Estimates, from a fitted model

ML-estimated volume per atom [Å³]:
RbBa$_3$HfH$_{11}$ | 16.40
NbTlGe$_3$S$_9$ | 24.6
EuAl$_9$Ni$_2$ | 17.35
Ti$_2$H$_5$C$_3$N$_{1.92}$Cs$_{0.08}$F$_9$ | 11.65
Ca$_4$NaLaO$_8$ | 14.32
SrSi2N2O2 | 12.65
EuGe$_6$ | 21.1
Ho$_2$V$_3$Si$_4$ | 16.27
MgMnSO$_6$ | 11.66
LiCdBiS$_3$ | 22.3
TbSi3Rh | 16.75
SrAg$_2$GeSe$_4$ | 25.3
Ba3YMo2IrO13 | 14.81
CaAl$_2$SiH$_4$ | 13.12
K2Ba3Ag2V2Se10 | 29.5
KGdH$_2$S$_2$O$_9$ | 12.39
monoclinic IPH$_7$C$_4$S$_2$Br (Cc, No. 9) | 15.66
SnHg$_7$As$_4$Br$_6$ | 28.2
Zn$_{0.7}$S$_{0.8}$Ga$_{0.3}$P$_{0.2}$ | 20.1
Au$_5$S$_5$Br | 22.5
CeSc$_3$La$_4$O$_{12}$ | 13.97
Gd$_9$Mg$_2$Zn$_{11}$Ag$_{12}$Sn$_{12}$ | 21.1
Lu$_{0.9985}$La$_{0.0015}$AlO$_3$ | 9.94
monoclinic EuPdF$_7$ (P2$_1$, No. 4) | 13.76
NaP$_2$SiAg$_4$O$_9$ | 12.85
Bi$_{16}$Se$_{21}$S$_3$ | 28.1
NHB4 | 8.58
magnesium tetraborate | 7.75
NbV$_{0.97}$Fe$_{0.03}$ | 16.03
Ce$_2$MgGe$_{1.98}$Si$_{0.02}$ | 25.0
Sc$_2$As$_3$H$_6$C$_2$NS$_{11}$ | 19.06
Nb$_3$H$_2$Cu$_3$AgO$_{12}$ | 11.26